compound, method, remark, result
monolayer MoSe2 on CuZn(110), ML-r2SCAN+rVV10, -, unrelaxed interfacial cleavage energy 0.67 J m⁻²
As14Te53Se33 glass, ML-r2SCAN+rVV10, a learned potential made the glass, formation energy 0.09 eV atom⁻¹